crystalline Nb3RuC4 on amorphous HfO2 with 2 O/nm² between them | ML-r²SCAN (remark: a learned potential made the glass; this method failed a lab check) | gate electrode EWF: 4.90 eV
crystalline MoNiC2 on an amorphous ZrO2 substrate, interfacial oxygen 2 nm⁻² | ML-r²SCAN (remark: a learned potential made the glass; this method failed a lab check) | gate electrode EWF: 4.10 eV
crystalline Rh3Ti on amorphous Al2O3 | ML-r²SCAN (remark: a learned potential made the glass; this method failed a lab check) | gate electrode EWF: 4.68 eV
crystalline Ti3YN4 on an amorphous ZrO2 substrate | ML-r²SCAN (remark: a learned potential made the glass; this method failed a lab check) | gate electrode EWF: 3.57 eV
YSb on amorphous HfSiO4 | ML-r²SCAN (remark: a learned potential made the glass; this method failed a lab check) | gate electrode EWF: 3.71 eV
Pb on an amorphous SiO2 substrate | ML-r²SCAN (remark: a learned potential made the glass; this method failed a lab check) | gate electrode EWF: 3.89 eV
crystalline NbC on an amorphous Al2O3 substrate, interfacial oxygen 7 nm⁻² | ML-r²SCAN (remark: a learned potential made the glass; this method failed a lab check) | gate electrode EWF: 4.59 eV
largely disordered OsLu on an amorphous Al2O3 substrate | ML-r²SCAN (remark: a learned potential made the glass; this method failed a lab check) | gate electrode EWF: 3.47 eV